ML-r2SCAN meta-GGA predicts that melt-quenched amorphous cobalt-hafnium-silicon-boron (51 at.% Co, 7 at.% Hf, 22 at.% Si and 20 at.% B) (remark: a learned potential made the glass) has an E_form of -0.24 eV/atom.
ML-r2SCAN meta-GGA predicts that GaRh14V [P4/mmm] has a predicted energy gap of 0.00 eV.
ML-r2SCAN meta-GGA predicts that CaSc2Si2 [P21/c] has a predicted energy gap of 0.00 eV.
ML-r²SCAN with HSE06 band edges predicts that ZrIr2 on a H-terminated diamond(111) substrate (remark: this method failed a lab check) has an electron Schottky barrier of 4.05 eV.
ML-r²SCAN+rVV10 with HSE06 band edges predicts that P63/mmc LiO(10-10) on Pnma Sb2S3(100), fit 2 has a valence band lineup (LiO measured from Sb2S3) of 0.46 eV.
ML-r²SCAN+rVV10 predicts that amorphous Si61Mg29Al10 oxide (remark: a learned potential made the glass) has an elastic modulus (E) of 85 GPa.
ML-r2SCAN meta-GGA predicts that Mg8Si3Ge [Pm-3m] has an effective mass of electrons of 0.28 mₑ.
ML-r²SCAN+rVV10 predicts that melt-quenched amorphous W-Sn-Ga-O (cation ratio W:Sn:Ga = 46:33:21) (remark: a learned potential made the glass) has an E_form of -2.03 eV/atom.
ML-r2SCAN meta-GGA gives MgZrF6 [Fm-3m] a hole mass of 4.2 mₑ.
ML-PBEsol+U gives AgSeO4 [P21/c] a static dielectric constant of 10.5.
ML-r²SCAN+rVV10 predicts that Sn3As4 [P-3m1] has a predicted energy gap of 0.00 eV.
ML-r²SCAN and r²SCAN+rVV10 predicts that Ga2InSb3 [Cc] has a clamped-ion dielectric permittivity ε(∞) of 15.6.
ML-r2SCAN meta-GGA predicts that amorphous SiO2/HfO2 with an oxide layer of 75% Th and 25% Lu (remark: a learned potential made the glass; this method failed a lab check; the HfO2 is largely crystalline) has a ΔVth of -0.329 V.
ML-r2SCAN meta-GGA predicts that In2Sr2BeO6 [I4/mmm] has an effective mass of electrons of 0.37 mₑ.
ML-r2SCAN meta-GGA gives nickel containing dissolved beryllium at 900 kelvin a free energy of solute segregation to grain boundaries of -0.37 eV.
ML-r2SCAN meta-GGA gives Pd at infinite dilution in fcc copper a ΔH_sol (elemental solute reference) of -0.33 eV.
ML-r²SCAN+rVV10 predicts that monolayer α-In2Se3 (tetrahedral In down) on Re(10-10) has an unrelaxed work of separation W_sep of 4.63 J/m^2.
ML-r²SCAN+rVV10 predicts that melt-quenched amorphous Si-Al-Ti-O (cation ratio Si:Al:Ti = 71:21:8) (remark: a learned potential made the glass) has a gravimetric density of 2.41 g/cm³.
ML-r²SCAN+rVV10 gives C14H14F3NO2 [P-1] an effective mass of electrons of 7.7 mₑ.
ML-r2SCAN meta-GGA predicts that Cr15V3Be6Mn18Zr [P4/mmm] has a bulk modulus of 93 GPa.
ML-r2SCAN meta-GGA predicts that HfSnAs4Si2 [Amm2] has a Drude plasma energy ħΩ_p of 3.95 eV.
ML-r2SCAN meta-GGA predicts that Ru2Ir2Ni4Co [Ccce] has a Drude plasma energy ħΩ_p of 3.91 eV.
ML-r2SCAN meta-GGA gives PtFe4Sc5 [P4/mmm] a Drude plasma energy ħΩ_p of 3.85 eV.
ML-r2SCAN meta-GGA gives the (Ag_Pa + Pa_Ag) defect complex in Pa4Ag2O11 [R-3c] (charge: 0) a formation energy of a pair of neighbouring anti-site defects of 2.57 eV.
ML-r²SCAN with hybrid band edges predicts that the a-Si0.8Er0.2O1.63N0.18/Si heterojunction (remark: a learned potential made the glass; this method failed a lab check; 4f levels left out) has a conduction band offset (Si0.8Er0.2O1.63N0.18 relative to Si) of 2.38 eV.
ML-r²SCAN with HSE06 band edges predicts that a native Ag interstitial (Ag_i) in Ag3TaThF12 [C2] (remark: further charges may be stable) has a charge-state transition level (+/0) referenced to the VBM of 3.43 eV.
ML-r²SCAN on a learned potential's paths gives Li migration by the vacancy mechanism in LiSmW2O8 [I-4] (charge: 2, path: the easiest) a migration barrier Em of 1.07 eV.
ML-HSE06 hybrid DFT predicts that Th3P4 [R3m] has a predicted energy gap of 0.58 eV.
ML-r2SCAN meta-GGA gives IrNi2LiC [P4/mmm] a bulk modulus of 206 GPa.
ML-r2SCAN meta-GGA predicts that As5IrZr [P63/m] has a predicted energy gap of 0.00 eV.
ML-r²SCAN+rVV10 gives a (001)-oriented surface of Ge18H16N4O2 [P21/c] a surface formation energy of 0.23 J/m^2.
ML-r2SCAN meta-GGA gives Tc5YSi [Amm2] a rigidity modulus of 62 GPa.